# Predictions of a model fitted to DFT for real and hypothetical materials

We ran ML-r²SCAN on CsLiMo3O10 (space group Pnma) and found that its electronic permittivity is 3.64.